Estimates from a network trained on simulations for materials that may not exist:

[ML-r2SCAN meta-GGA] Pb5As2O10 (C2221): mean electron effective mass = 0.79 electron masses
[ML-r2SCAN+rVV10] C10H20Cl4O4S (P-1, No. 2): mean electron effective mass = 7.4 electron masses